ML estimates for materials that may not exist

Nd11Se8Te8 (P-4), (111) face
functional: ML-RPBE
adsorption energy of H by RPBE: -0.22 eV

La2Hg5Bi3 (Cmmm), (010) surface
functional: ML-RPBE
adsorption energy of OOH by RPBE: 3.66 eV

DyCu3Al4O12 (Im-3), (110) face
functional: ML-RPBE
adsorption energy of O by RPBE: 2.52 eV

Sc3Si (P42/n), (110) surface
functional: ML-r2SCAN
adsorption energy of S by r2SCAN: -3.83 eV

silver ferrite (AgFeO2) (R-3m), (10-14) face
functional: an ML model of the study of adsorption in HSE06+D4 (starting from r²SCAN's structures)
adsorption energy of OH by HSE06+D4: 1.39 eV

La6Ga2C (P2_1/c), (10-2) face
functional: an ML model of the study of adsorption in HSE06 (starting from r²SCAN+rVV10's structures)
adsorption energy of O by HSE06: -3.19 eV

Th3P2Te (P6_3/mmc), (11-20) face
functional: ML-RPBE
adsorption energy of OH by RPBE: -2.20 eV

SrSiN2 (Cmce), (001) surface
functional: an ML model of the study of adsorption in HSE06+D4 (starting from r²SCAN's structures)
adsorption energy of O by HSE06+D4: 0.61 eV

BaRh2Ge2 (I4/mmm), (103) face
functional: ML-r2SCAN
adsorption energy of F by r2SCAN: -1.75 eV

ThAgAsO (I4/mmm), (101) surface
functional: ML-RPBE
adsorption energy of H by RPBE: 0.02 eV

Os2IrO3 (P4/mmm), (100) face
functional: ML-r2SCAN
adsorption energy of H2O by r2SCAN: -0.78 eV

Ba2AuSn (Fm-3m), (111) face
functional: ML-RPBE
adsorption energy of CO by RPBE: -0.51 eV

YIr3B (Pc), (100) surface
functional: ML-RPBE
adsorption energy of N by RPBE: -0.76 eV

Sc2S3 (Fddd), (010) surface
functional: ML-RPBE
adsorption energy of H by RPBE: 0.70 eV

CsRbPbCl4 (I4mm), (110) surface
functional: an ML model of the study of adsorption in HSE06 (starting from r²SCAN+rVV10's structures)
adsorption energy of CO by HSE06: -0.01 eV

Ba3Cr2WO9 (P6_3/mmc), (11-20) face
functional: ML-r2SCAN
adsorption energy of H by r2SCAN: -0.39 eV

ScVCoB6 (P2/m), (100) face
functional: ML-r2SCAN
adsorption energy of H by r2SCAN: -1.12 eV

rubidium tantalate (RbTaO3) (C2/m), (110) face
functional: an ML model of the study of adsorption in HSE06+D4 (starting from r²SCAN's structures)
adsorption energy of H by HSE06+D4: 0.96 eV

V5Ir4Pt (P4/mmm), (113) face
functional: ML-RPBE
adsorption energy of H by RPBE: -0.67 eV

Pd8As2Sc (C2/m), (51-1) face
functional: an ML model of the study of adsorption in HSE06 (starting from r²SCAN's structures)
adsorption energy of H by HSE06: -0.58 eV

FeCo3Ge (R-3m), (0001) surface
functional: an ML model of the study of adsorption in HSE06+D4 (starting from r²SCAN's structures)
adsorption energy of CO by HSE06+D4: -1.63 eV

MoAlBi (P3_212), (0001) face
functional: ML-RPBE
adsorption energy of O by RPBE: -0.27 eV

NaV4Se5S3 (Cm), (001) face
functional: an ML model of the study of adsorption in HSE06+D4 (starting from r²SCAN's structures)
adsorption energy of H by HSE06+D4: -0.25 eV

Ru2InSb5 (Pnma), (010) face
functional: ML-r2SCAN
adsorption energy of H by r2SCAN: -0.29 eV